| compound | symmetry | system | functional | remark | result |
|---|---|---|---|---|---|
| amorphous Al$_{2}$O$_{3}$-WO$_{3}$ (31.9 mol% WO$_{3}$, balance Al$_{2}$O$_{3}$) | - | - | ML-r2SCAN+rVV10 | a learned potential made the glass | formation energy E$_{f}$ -2.9 eV atom⁻¹ |
| Ca$_{15}$H$_{2}$S$_{12}$O$_{4}$ | Pnnm, orthorhombic | - | ML-r2SCAN+rVV10 | without LO-TO splitting | highest phonon wavenumber at q = 0 (without LO–TO splitting) 1874 cm⁻¹ |
| PtSe | P6$_{3}$/mmc, hexagonal | (10$\bar{1}$2)-oriented surface | ML-r2SCAN+rVV10 | - | vacuum work function 5.2 eV |
| ZnPd | Pm$\bar{3}$m, cubic | - | ML-r²SCAN | - | ħω_p 7.7 eV |